Estimated by a model fitted to DFT

Calculations on β-Ta2N(10-10) on an orthorhombic SiSe2(110) substrate with estimated r2SCAN+rVV10 (remark: this method failed a lab check: work of separation) yield a work per unit area to separate the interface into two free surfaces of 1.3 J/m².
With estimated r2SCAN+rVV10, we obtain for orthorhombic SiS2(010) on an orthorhombic InGaN2(010) [wurtzite (10-10)] substrate a work per unit area to separate the interface into two free surfaces of 0.4 J/m².
Calculations on hexagonal WC(10-10) on a hexagonal YSi2(10-11) substrate with estimated r2SCAN+rVV10 yield a work per unit area to separate the interface into two free surfaces of 2.7 J/m².
With estimated r2SCAN+rVV10, we obtain for rhombohedral MgAl2Se4(0001) on a rhombohedral NaHoS2(0001) substrate a work per unit area to separate the interface into two free surfaces of 0.2 J/m².
Calculations on monoclinic Y2Si2O7(110) on a cubic CaS(100) substrate with estimated r2SCAN+rVV10 yield a work per unit area to separate the interface into two free surfaces of 0.9 J/m².
With estimated r2SCAN+rVV10, we obtain for hexagonal Sc5Si3(0001) on a cubic YbHg(111) substrate a work per unit area to separate the interface into two free surfaces of 2.1 J/m².
With estimated r2SCAN+rVV10, we obtain for rhombohedral RbTmS2(0001) on a rhombohedral RbSmO2(10-14) substrate a work per unit area to separate the interface into two free surfaces of 0.4 J/m².
With estimated r2SCAN+rVV10, we obtain for orthorhombic Ta5B6(010) on an orthorhombic Na2PtO2(010) substrate (remark: this method failed a lab check: work of separation) a work per unit area to separate the interface into two free surfaces of 2 J/m².